Approximate values: calculated results with some random noise added.

The approximate DFT (r2SCAN) data give the E$_{rel}$ (lowest found at r = 3.73 Å, q = -1, zero at the nearest pair) for F on N's site next to a vacancy of Ga in wurtzite GaN (P63mc) as 2.15 eV.
Modelling the C$_{N}$–Ca$_{Al}$ complex in wurtzite aluminum nitride with approximate DFT (r2SCAN), one finds that the E$_{rel}$ (lowest found at r = 3.64 Å, q = -2, zero at the nearest pair) is -0.75 eV.
Estimated E$_{rel}$ (lowest found at r = 4.21 Å, q = +2, zero at the nearest pair) for the Sc$_{Mg}$–Sc$_{Mg}$ complex in rock-salt magnesium oxide (approximate DFT (r2SCAN)): -0.07 eV.
According to approximate DFT (r2SCAN), the E$_{rel}$ (lowest found at r = 4.45 Å, q = -2, zero at the nearest pair) for the C$_{O}$–Zr$_{Hf}$ complex in monoclinic hafnium oxide (P2$_{1}$/c) equals 0.0 eV.
Within approximate DFT (r2SCAN), the E$_{rel}$ (lowest found at r = 4.94 Å, q = -1, zero at the nearest pair) for the Hf$_{Zr}$–N$_{O}$ complex in baddeleyite (zirconia) comes to 0.1 eV.
Approximate DFT (r2SCAN) | the Al$_{C}$–Sn$_{C}$ complex in diamond (carbon) | E$_{rel}$ (lowest found at r = 2.95 Å, q = -1, zero at the nearest pair) | about -2.14 eV
At the approximate DFT (r2SCAN) level, the E$_{rel}$ (lowest found at r = 4.45 Å, q = -3, zero at the nearest pair) for the C$_{O}$–In$_{Hf}$ complex in monoclinic hafnium oxide is 0.02 eV.
The E$_{rel}$ (lowest found at r = 3.23 Å, q = +3, zero at the nearest pair) obtained with approximate DFT (r2SCAN) for the F$_{N}$–Si$_{Ga}$ complex in hexagonal gallium nitride is about -0.48 eV.
The approximate DFT (r2SCAN) value of the E$_{rel}$ (lowest found at r = 3.92 Å, q = 0, zero at the nearest pair) for Al on Hf's site next to F on O's site in monoclinic HfO2 (P21/c) is about 0.4 eV.
Approximate DFT (r2SCAN) E$_{rel}$ (lowest found at r = 3.94 Å, q = 0, zero at the nearest pair) for the N$_{O}$–Sn$_{Ga}$ complex in InGaZnO$_{4}$ (IGZO) (P2/m, ordered mixed crystal): 0.57 eV.
The approximate DFT (r2SCAN) prediction for the E$_{rel}$ (lowest found at r = 4.01 Å, q = +1, zero at the nearest pair) of the C$_{Ge}$–Sb$_{Ge}$ complex in diamond-cubic germanium (Fd$\bar{3}$m) is about -0.15 eV.
Approximate DFT (r2SCAN) predicts the E$_{rel}$ (lowest found at r = 4.28 Å, q = +1, zero at the nearest pair) for the F$_{O}$–Ga$_{In}$ complex in c-indium oxide to be 0.41 eV.
Approximate DFT (r2SCAN) puts the E$_{rel}$ (lowest found at r = 4.57 Å, q = +1, zero at the nearest pair) for the Al$_{Ti}$–V$_{O}$ complex in rutile (titanium dioxide) (remark: sensitive to the host's soft mode) at about -0.01 eV.
In the approximate DFT (r2SCAN) description of the Cd$_{Ga}$–S$_{N}$ complex in wurtzite gallium nitride, the E$_{rel}$ (lowest found at r = 3.23 Å, q = 0, zero at the nearest pair) is -0.07 eV.
